Machine-learning estimates, not calculations

When the HfRu(100) [Pm3̄m]/FeAl₆(001) [Cmcm] interface is calculated with ML-estimated r²SCAN+rVV10, the work of separation is 5.1 J m⁻².